Estimates, from a fitted model

compound | ML-estimated Debye temperature Θ_D [K]
Ga13La is 280
V0.8Nb0.2 is 330
Hf7V3 is 180
Sr4MgPd is 170
BrCl5 is 140
MnO6TeY is 470
CdLuNi4Pd3V is 300
As3Cs2Sb3 is 140
Cu2.7Ag0.3SbSe4 is 230
In7Pt2Y is 200
CeCuPb2 is 180
Si6Ta6V is 440
BSiV2 (No. 194) is 710
B2CLaMn2 is 510
O12SbSm9 is 350
BaMg2Sn2Sr is 230